Output of a DFT surrogate for known or invented materials (not calculations).

crystalline TiTc on amorphous ZrO2 with 7 O/nm² between them by ML-DFT-r2SCAN (remark: a learned potential made the glass) => unrelaxed work of separation 3.78 J/m²